Estimates, from a fitted model

> what's the room-temperature ML-estimated band-gap energy of Cu2O11Ru4?
0.15 electron volts

Te0.75Zr0.25Cl4 has a room-temperature ML-estimated band gap of 3.1 eV.